Learned estimates of DFT results for known or invented materials:

| Crystal | Space group | Case | Theory | Remark | Result |
|---|---|---|---|---|---|
| Sr4Ca6Si5Pt5 | C2 | - | ML-r²SCAN | - | shear modulus 26.8 GPa |
| Pd9SiBi2 | No. 123 | - | ML-r²SCAN | - | plasma frequency 3.36 eV |
| β-Ga2O3(001) with a CaAl2 overlayer | - | - | ML-r²SCAN | - | interface energy -2.80 J/m² |
| CoSi2 on InGaAs2(001) | - | - | ML-r²SCAN | - | interface energy 1.61 J/m² |
| Cu(Au) alloy at 700 K | - | - | ML-r²SCAN | - | free energy of segregation to grain boundaries -0.32 eV |
| Pt3Os on amorphous Al2O3 with 7 O/nm² between them | - | - | ML-r²SCAN | a learned potential made the glass | unrelaxed work of separation 1.65 J/m² |
| Ag2MgSnSeS3 | No. 8 | substitutional Sb impurity at the Sn site (SbSn), in the growth environment that most promotes this defect | ML-r2SCAN+rVV10 with HSE06 band edges | further charges may be stable | formation energy with Fermi level in mid gap 0.82 eV |
| CaPt5 | P6/mmm | - | ML-r²SCAN | - | shear modulus 78 GPa |
| Fm-3m Al(110) on P63/mmc BaAgSb(0001) | - | - | ML-r2SCAN+rVV10 | this method failed a lab check | work of separation 0.70 J/m² |
| Mg2TiFe2BPt15 | P31m | - | ML-r²SCAN | - | estimated band gap 0.00 eV |
| amorphous C:H (29 at.% H, mass density 2.146 g cm⁻³) | - | - | ML-r2SCAN+rVV10 | a learned potential made the glass | formation energy 0.29 eV/atom |
| beryllium telluride (001) with a ScCo overlayer | - | - | ML-r²SCAN | - | interface energy 0.24 J/m² |
| HfMg4ZrIn6 | No. 6 | - | ML-r²SCAN | - | plasma frequency 4.07 eV |
| FeAsO3 | No. 14 | - | ML-r2SCAN+U | - | bulk modulus 41.2 GPa |
| amorphous SiScYOx (Si:Sc:Y = 48:41:11) | - | - | ML-r²SCAN | a learned potential made the glass | formation energy -3.31 eV/atom |
| amorphous Hf52Co38Nb10 oxide | - | - | ML-r2SCAN+rVV10 | a learned potential made the glass | Young's modulus 126 GPa |
| K(110) on PtSi(011) (MnP structure) | - | - | ML-r2SCAN+rVV10 | this method failed a lab check | work of separation 1.42 J/m² |
| tin dioxide (100) [P42/mnm] with a titanium trialuminide (001) [I4/mmm] overlayer | - | - | ML-r2SCAN+rVV10 | this method failed a lab check | work of separation 3.66 J/m² |
| HgMgSe (Hg fraction 0.625)/In0.125Al0.625Ga0.25As0.1875Sb0.8125 heterojunction grown on GaSb(001) | - | - | ML-HSE06+SOC | this method failed a lab check | electron barrier from the first layer into the second 1.32 eV |
| copper(110) [Fm-3m] with a Ti4O5(001) [I4/m] overlayer | - | - | ML-r2SCAN+rVV10 | this method failed a lab check | work of separation 1.91 J/m² |
| U2Al3Si | R3c | (11-20) surface | ML-RPBE | - | adsorption energy of H by RPBE -0.37 eV |
| ZrTiGe | No. 107 | - | ML-r²SCAN | - | plasma frequency 3.17 eV |
| silicon(100) with a diiron phosphide overlayer | - | - | ML-r2SCAN with HSE06 band edges | this method failed a lab check | electron barrier 0.49 eV |
| Pnma Ni2Si(101) on C2/c SrAl4O7(100) | - | - | ML-r2SCAN+rVV10 | this method failed a lab check | work of separation 1.00 J/m² |
| amorphous As–Se–S (32 at.% As, 55 at.% Se and 13 at.% S) | - | - | an ML model of a learned potential | - | density 3.98 g/cm³ |
| iridium(111)–silicon carbide (11−20) (4H structure) interface | - | - | ML-r2SCAN+rVV10 with HSE06 band edges | - | electron barrier 1.79 eV |
| Cs2ReF2Cl4 | No. 167 | - | ML-r2SCAN+rVV10 | - | electron effective mass 29 electron masses |
| Ag2OF(01-12) | No. 164 | - | ML-r2SCAN+rVV10 | - | work function 5.87 eV |
| beryllium(0001)–tantalum pentoxide (100) (B-type pentoxide structure) interface | - | - | ML-r2SCAN+rVV10 | this method failed a lab check | work of separation 0.87 J/m² |
| palladium(111)–zirconium silicate (101) (zircon structure) interface | - | - | ML-r2SCAN+rVV10 with HSE06 band edges | - | electron barrier 3.82 eV |
| Na2Tl5Ag3Mg2Cd2O14 | C222 | neutral Ag vacancy, Ag-rich | ML-r²SCAN | - | formation energy 1.10 eV |
| silicon(100) with a MgCu2 overlayer, with interfacial Hf | - | - | ML-r²SCAN | - | interface energy 0.54 J/m² |